A fitted model's guesses (not calculations)

* Sc5Ni4B6 [Immm]: ML-r2SCAN zero point energy 65.8 meV/atom
* ZnAl3O5 [P2_1/c]: ML-r2SCAN zero point energy 83 meV/atom
* VBrF2 [C2/m]: ML-r2SCAN+U zero point energy 45.3 meV/atom
* K2PtO3 [Fddd]: ML-r2SCAN zero point energy 54.6 meV/atom
* C2H10N2O12S4Cd3 [C2/c]: ML-r2SCAN+rVV10 zero point energy 159 meV/atom
* Na2Ta5V5S16 [P-6m2]: ML-r2SCAN zero point energy 46.3 meV/atom
* FeOS [P2_1/c]: ML-r2SCAN zero point energy 52.6 meV/atom
* Mg2TaSbO6 [R3]: ML-r2SCAN zero point energy 65.2 meV/atom